Estimates for ideal, clean interfaces

## cubic HoTl(100) on hexagonal HfB2(11-20)
ML-r2SCAN+rVV10 results
W_sep: 3.62 J/m^2

## cubic antiperovskite K3AuO(110) on monoclinic NdNbO4(010)
ML-r2SCAN+rVV10 results
W_sep: 0.59 J/m^2

## TaN(10-10) [P-62m] on cubic TiRu(100)
ML-r2SCAN+rVV10 results
W_sep: 4.5 J/m^2

## hexagonal AuSn(10-10) on γ-Bi2MoO6(110)
ML-r2SCAN+rVV10 results
remark: this method failed a lab check: work of separation
W_sep: 0.66 J/m^2

## Fm-3m SrF2(110) on Pnnm InS(100)
ML-r2SCAN+rVV10 results
W_sep: 0.47 J/m^2

## Pnnm NiSb2(101) on P4/mmm TaRu(101)
ML-r2SCAN+rVV10 results
W_sep: 2.81 J/m^2

## bcc Cr(100) on hexagonal TaB2(10-12)
ML-r2SCAN+rVV10 results
W_sep: 3.7 J/m^2

## I4/mcm TiSb2(112) on P63/mmc Ta3AlC2(0001)
ML-r2SCAN+rVV10 results
W_sep: 3.53 J/m^2

## orthorhombic Na2PtO2(001) on hexagonal ZnS(10-10)
ML-r2SCAN+rVV10 results
W_sep: 0.54 J/m^2

## hexagonal Be(0001) on cubic PbSe(110)
ML-r2SCAN+rVV10 results
remark: this method failed a lab check: work of separation
W_sep: 0.8 J/m^2

## Fd-3m LaRu2(100) on I41/a CaWO4(001)
ML-r2SCAN+rVV10 results
remark: this method failed a lab check: work of separation
W_sep: 1.47 J/m^2

## monoclinic Nb2Se(100) on tetragonal SnO2(110)
ML-r2SCAN+rVV10 results
remark: this method failed a lab check: work of separation
W_sep: 1.61 J/m^2